Estimated by a model fitted to DFT

Crystal & Symmetry & Case & Theory & Remark & Result \\
\hline
m-hafnia & - & complex of C in an interstitial position and Li in an interstitial position & ML-estimated HSE06 hybrid DFT & shallow levels aren't counted & E(3+/5+) - E$_{VBM}$ 2.63 eV \\
monoclinic ZrO2 & P21/c & F on O's site next to interstitial Ni & surrogate HSE06 hybrid DFT & - & association energy (positive = bound) for (F$_{\mathrm{O}}$–Ni$_{\mathrm{i}}$)$^{3+}$ formed from F$_{\mathrm{O}}^{+}$ + Ni$_{\mathrm{i}}^{2+}$ -0.37 eV \\
GaAs (gallium(III) arsenide) & - & complex of Ge incorporated on the Ga sublattice and a native Ga interstitial & ML-estimated HSE06 hybrid DFT & - & association energy (positive = bound) for (Ge$_{\mathrm{Ga}}$–Ga$_{\mathrm{i}}$)$^{2+}$ formed from Ge$_{\mathrm{Ga}}^{+}$ + Ga$_{\mathrm{i}}^{+}$ -0.16 eV \\
θ-Al2O3 & C2/m & Ba on Al's site next to interstitial Al & ML-HSE06 hybrid DFT & shallow levels aren't counted & E(0/2+) - E$_{VBM}$ 5.3 eV \\
InP (indium(III) phosphide) & - & complex of As incorporated on the In sublattice and B incorporated on the In sublattice & ML-estimated HSE06 hybrid DFT & - & association energy (positive = bound) for neutral pair from neutral constituents 0.13 eV \\
sinoite (disilicon dinitride oxide) & - & complex of F incorporated on the O sublattice and La incorporated on the Si sublattice & surrogate HSE06 hybrid DFT & - & association energy (positive = bound) for (F$_{\mathrm{O}}$–La$_{\mathrm{Si}}$)$^{2+}$ formed from F$_{\mathrm{O}}^{+}$ + La$_{\mathrm{Si}}^{+}$ 0.77 eV \\
GaN (gallium(III) nitride) & - & complex of F incorporated on the N sublattice and Ta incorporated on the Ga sublattice & ML-HSE06 hybrid DFT & - & association energy (positive = bound) for (F$_{\mathrm{N}}$–Ta$_{\mathrm{Ga}}$)$^{4+}$ formed from F$_{\mathrm{N}}^{2+}$ + Ta$_{\mathrm{Ga}}^{2+}$ -1.94 eV \\
AlAs (aluminum arsenide) & - & complex of La incorporated on the Al sublattice and an Al-site vacancy & surrogate HSE06 hybrid DFT & - & association energy (positive = bound) for neutral pair from neutral constituents 0.62 eV \\
AlN (aluminum nitride) & - & complex of Fe incorporated on the Al sublattice and H in an interstitial position & surrogate HSE06 hybrid DFT & - & association energy (positive = bound) for Fermi level at the conduction band minimum -0.21 eV \\
SiC (silicon carbide) & P6$_3$mc, #186 & diffusion of the Sn$_{\mathrm{Si}}$-V$_{\mathrm{Si}}$ complex, 4H, doubly positive & ML-predicted HSE06 hybrid DFT & - & migration barrier 7.02 eV \\
β-gallium(III) oxide & - & complex of C in an interstitial position and Li in an interstitial position & surrogate HSE06 hybrid DFT & - & association energy (positive = bound) for (C$_{\mathrm{i}}$–Li$_{\mathrm{i}}$)$^{+}$ formed from C$_{\mathrm{i}}^{0}$ + Li$_{\mathrm{i}}^{+}$ 0.44 eV \\
InGaAs$_2$ & P$\bar{4}$m2, #115 & Pd diffusing interstitially, ordered zinc-blende, doubly positive & estimated HSE06 hybrid DFT & - & migration barrier 0.63 eV \\